Compound; Space group; Case; Functional; Remark; Result
tetragonal Mg2TiO4; -; O vacancy defect (VO); ML-HSE06; further charges may be stable; E(1+/0) - E_VBM 4.17 eV
K3Ca2TaO6; Pmna; -; ML-r2SCAN; -; effective mass (holes) 4.8 m0
double-layer MnS2; -; -; ML-r2SCAN+rVV10; this method failed a lab check; W_sep 0.301 J/m²
NiSi2(111)/1L-WS2 junction; -; -; ML-r2SCAN+rVV10 with HSE06 band edges; this method failed a lab check; n-type barrier height 0.75 eV
RbClO3; Pna21; (110) slab, from the bulk band edges; ML-HSE06; -; ionization energy 7.56 eV
YAu4Zn2Al; R-3m; -; ML-r2SCAN; -; bulk modulus K 108 GPa
BaZn3O4; P-62c; for T = 300 K; ML-r2SCAN; -; κ_lat without phonon-isotope scattering 4.0 W m-1 K-1
amorphous Si97Pb3 oxynitride with 9% N; -; -; ML-r2SCAN with HSE06's shift; "a learned potential made the glass; this method failed a lab check"; predicted Tauc gap 5.82 eV
junction between BaZrO3 and Sr0.5Ca0.5Zr0.5Hf0.5O3 (substrate: BaSnO3(001)); -; -; an ML model of a dielectric-dependent hybrid with spin–orbit coupling; this method failed a lab check; VBO (first layer − the second layer) 0.13 eV
Cs3CrSn4; Pmmn; -; ML-r2SCAN; -; bulk modulus K 14.0 GPa
Rb2Na3MnCuF10; P-1; -; ML-r2SCAN+U; -; effective mass (holes) 15.2 m0
SrPt4P6; R-3; (4-3-11) slab; ML-r2SCAN+rVV10; -; γ_surf 1.64 J/m²
La2Hf2O7; P21; -; ML-r2SCAN; -; directionally averaged lattice thermal conductivity κ_l at room temperature for a monoisotopic composition (Peierls–Boltzmann equation, r2SCAN) 1.74 W m-1 K-1
ErS on AlN(0001); -; -; ML-r2SCAN; -; specific interfacial energy 1.18 J/m²
PdTi4Te8; P3m1; (11-21) slab; ML-r2SCAN; -; γ_surf 0.27 J/m²
Ga7InGe2; I4/mmm; -; ML-r2SCAN; -; predicted bandgap energy 0.00 eV